Machine-learning estimates, not calculations

crystal	space group	case	method	remark	result
3C-silicon carbide	-	Cl substitutional on C next to a Ti substitutional on C	ML-DFT-HSE06	-	E_bind (energy released on pairing) for (Cl_C-Ti_C) (q = +1) from Cl_C (q = +1) + Ti_C (q = 0) 0.43 eV
monoclinic HfO2	P21/c	In on Hf's site next to interstitial vanadium (V, which isn't a vacancy)	ML-DFT-HSE06	shallow levels aren't counted	charge-state transition level (1−/0) referenced to the VBM 4.27 eV
Ru	P63/mmc	B migration by the vacancy mechanism, hcp, on Ru's site, paired with a vacancy of Ru	surrogate DFT-r2SCAN	-	migration barrier 1.6 eV
MgO	Fm-3m	Hf on Mg's site next to interstitial Ni	ML-DFT-HSE06	shallow levels aren't counted	charge-state transition level (1−/0) referenced to the VBM 6.41 eV
α-Al2O3	R-3c	P on O's site next to Ti on Al's site	ML-DFT-HSE06	-	E_bind (energy released on pairing) for n-type limit, EF = Ec -0.2 eV
diamond (carbon)	-	substitutional Te impurity next to an interstitial Cl atom	estimated DFT-HSE06	shallow levels aren't counted	charge-state transition level (1+/2+) referenced to the VBM 1.12 eV
alpha-quartz silica	P3221, No. 154	S substitutional on O next to an interstitial C atom	ML-DFT-HSE06	-	E_bind (energy released on pairing) for (S_O-C_i) (q = +2) from S_O (q = 0) + C_i (q = +2) 1.25 eV
fcc platinum	-	H hopping between interstitial positions	surrogate DFT-r2SCAN	-	migration barrier 0.7 eV
wurtzite aluminum nitride	-	Sr substitutional on Al next to an interstitial Li atom	ML-predicted DFT-HSE06	-	E_bind (energy released on pairing) for (Sr_Al-Li_i) (q = +1) from Sr_Al (q = 0) + Li_i (q = +1) 0.55 eV
GaN	P63mc	Mn migration by the interstitial mechanism, wurtzite, charge +3	ML-DFT-r2SCAN	-	migration barrier 1.33 eV
cubic boron arsenide	F-43m, No. 216	C substitutional on As next to a Cd substitutional on B	ML-estimated DFT-HSE06	shallow levels aren't counted	charge-state transition level (1−/0) referenced to the VBM 0.48 eV
bixbyite In2O3	Ia-3	Li on In's site next to Mo on In's site	surrogate DFT-HSE06	-	E_bind (energy released on pairing) for Fermi level at the host's own trapped hole's level 0.28 eV